Machine-learning estimates, not calculations

## cubic LiGa (111)/cubic NiSi2 (110)
estimated r2SCAN+rVV10 results
work of separation (WoS): 1.26 J/m²

## Im-3m K(111) on P63/mmc Cd(0001)
estimated r2SCAN+rVV10 results
work of separation (WoS): 0.65 J/m²

## cubic Pd (111)/tetragonal BaS3 (100)
estimated r2SCAN+rVV10 results
remark: this method failed a lab check: work of separation
work of separation (WoS): 1.61 J/m²

## orthorhombic V6Si5 (110)/trigonal SrMg2Bi2 (10-11)
estimated r2SCAN+rVV10 results
remark: this method failed a lab check: work of separation
work of separation (WoS): 1.46 J/m²

## tetragonal Ta2Se (001)/cubic BaSe (100)
estimated r2SCAN+rVV10 results
remark: this method failed a lab check: work of separation
work of separation (WoS): 0.44 J/m²

## Al (111) in contact with spinel-type MgGa2O4 (001)
estimated r2SCAN+rVV10 results
remark: this method failed a lab check: a work of adhesion's change between two substrates
interfacial cleavage energy: 0.73 J/m²

## trigonal AgScSe2 (10-12)/monoclinic Al2Ge2O7 (11-1)
estimated r2SCAN+rVV10 results
work of separation (WoS): 0.66 J/m²

## Cd (0001) in contact with olivine-type BeAl2O4 (101)
estimated r2SCAN+rVV10 results
remark: this method failed a lab check: a work of adhesion's change between two substrates
interfacial cleavage energy: 0.66 J/m²

## monoclinic NbSe3 (001)/orthorhombic NiGe (011)
estimated r2SCAN+rVV10 results
work of separation (WoS): 0.87 J/m²

## Au (001) in contact with TiAl-terminated antiperovskite-type Ti3AlC (001)
estimated r2SCAN+rVV10 results
remark: this method has passed no lab check, and failed one on pairs that react
interfacial cleavage energy: 3.18 J/m²

## Pm-3m HoRh(110) on I-4 Ni3P(101)
estimated r2SCAN+rVV10 results
work of separation (WoS): 3.19 J/m²

## hexagonal MoSe2 (0001)/tetragonal Bi2O2Te (101)
estimated r2SCAN+rVV10 results
work of separation (WoS): 0.35 J/m²